Machine-learning estimates, not calculations

With ML-predicted HSE06, we obtain for In on Zr's site next to Ta on Zr's site in HfZrO4 (Pc) (an ordered alloy) a binding energy (positive if they attract) (between neutral defects) of 4.27 eV.
With ML-estimated HSE06, we obtain for Be on Si's site next to Sb on C's site in 4H-SiC (P63mc) (remark: shallow levels aren't counted) a transition level above valence band (0/-1) of 1.35 eV.
With ML-HSE06, we obtain for the (Ti_Hf + Te_O) complex in monoclinic HfO2 (P2_1/c, no. 14) a binding energy (positive if they attract) (Fermi level at mid-gap) of 1.09 eV.
With estimated r2SCAN, we obtain for diffusion of the Be_Zn-V_Zn complex in zinc-blende ZnS (F-43m, no. 216) (2- charge state) a migration barrier of 1.54 eV.
Calculations on As on O's site next to Sn on Zr's site in monoclinic ZrO2 (P21/c) with estimated HSE06 (remark: shallow levels aren't counted) yield a transition level above valence band (+1/-1) of 2.4 eV.
Calculations on the (Se_N + Mg_Ga) complex in Ga1 N1 with ML-estimated HSE06 yield a binding energy (positive if they attract) (Mg_Ga(-1) + Se_N(+1) → Mg_Ga–Se_N(0)) of 0.62 eV.
With ML-estimated HSE06, we obtain for vanadium in an interstitial position complexed with a substitutional Fe impurity at the Al site in α-Al2O3 (remark: shallow levels aren't counted) a transition level above valence band (-2/-3) of 7.9 eV.
Calculations on the (K_i + H_i) complex in alpha-quartz SiO2 (P3_221, no. 154) with ML-predicted HSE06 (remark: shallow levels aren't counted) yield a transition level above valence band (0/-2) of 7.69 eV.
Calculations on interstitial K next to interstitial Na in diamond cubic Si (Fd-3m) with surrogate HSE06 (remark: shallow levels aren't counted) yield a transition level above valence band (+2/+1) of 1.12 eV.
Calculations on the (Cu_i + Si_Ti) complex in anatase (TiO2) with estimated HSE06 yield a binding energy (positive if they attract) (Si_Ti(+1) + Cu_i(+2) → Si_Ti–Cu_i(+3)) of 0.34 eV.
With estimated HSE06, we obtain for the (Li_i + Se_P) complex in Ga1 P1 (remark: shallow levels aren't counted) a transition level below conduction band (+2/0) of 0.14 eV.
With ML-HSE06, we obtain for the (S_O + Ca_Ge) complex in α-quartz GeO2 a binding energy (positive if they attract) (Ca_Ge(-2) + S_O(0) → Ca_Ge–S_O(-2)) of 0.48 eV.
Calculations on the (Ti_Ga + Cu_Ga) complex in beta-Ga2O3 (C2/m, no. 12) with ML-HSE06 (remark: shallow levels aren't counted) yield a transition level above valence band (+1/0) of 1.32 eV.
With estimated HSE06, we obtain for the (Co_i + W_In) complex in bixbyite In2O3 a binding energy (positive if they attract) (between neutral defects) of -0.43 eV.
Calculations on the (Te_Se + Mo_W) complex in 2H-WSe2 with ML-HSE06 yield a binding energy (positive if they attract) (Mo_W(0) + Te_Se(0) → Mo_W–Te_Se(0)) of -0.1 eV.
Calculations on the (P_O + F_O) complex in Mg1 O1 with estimated HSE06 (remark: shallow levels aren't counted) yield a transition level above valence band (+1/0) of 2.42 eV.
With ML-HSE06, we obtain for the (H_i + Cu_i) complex in wurtzite BeO (P6_3mc, no. 186) a binding energy (positive if they attract) (between neutral defects) of 4.49 eV.
With surrogate HSE06, we obtain for Au migration by the interstitial mechanism in Si2N2O (Cmc21) (orthorhombic, charge 0) a migration barrier of 0.59 eV.
Calculations on the (Ni_i + C_O) complex in cubic Y2O3 with ML-HSE06 yield a binding energy (positive if they attract) (C_O(0) + Ni_i(0) → C_O–Ni_i(0)) of 1.64 eV.
With ML-estimated HSE06, we obtain for the (Ti_La + Sr_La) complex in A-type La2O3 a binding energy (positive if they attract) (Sr_La(-1) + Ti_La(0) → Sr_La–Ti_La(-1)) of 0.15 eV.
Calculations on the (C_i + La_Zn) complex in O1 Zn1 with estimated HSE06 yield a binding energy (positive if they attract) (between neutral defects) of 0.24 eV.
With ML-predicted HSE06, we obtain for the (N_i + C_i) complex in As1 Ga1 (remark: shallow levels aren't counted) a transition level above valence band (0/-1) of 0.79 eV.
Calculations on the (Cu_Mo + Al_Mo) complex in 2H-MoS2 (P6_3/mmc, no. 194) with ML-HSE06 yield a binding energy (positive if they attract) (Fermi level at the valence band's top) of 0.71 eV.
With ML-estimated r2SCAN, we obtain for F migration by the interstitial mechanism in TiC (Fm-3m) (rock-salt) a migration barrier of 3.3 eV.